Estimates, from a fitted model

Columns: ML-estimated electron affinity χ [electron volts]; ML-estimated bulk modulus B [GPa]
SnKCl3 is 2.6, 16.7
Mg1.11Sn0.89N2 is 3.0, 158
CaLa2O4 is 0.54, 100
PbBr4 is 5.0, 11.3
Sn1.01O0.75S0.25 is 3.8, 30.9
Fm-3m ClPb is 3.6, 28.4